Compound; Functional; Remark; Ideal work of separation [J/m²]
bilayer SrCl2 (group 164); ML-r2SCAN+rVV10; this method failed a lab check; 0.27
two-layer SrBi2O4; ML-r2SCAN+rVV10; this method failed a lab check; 0.35
two-layer Al2S3; ML-r2SCAN+rVV10; this method failed a lab check; 0.32
two-layer HfBr2; ML-r2SCAN+rVV10; this method failed a lab check; 0.26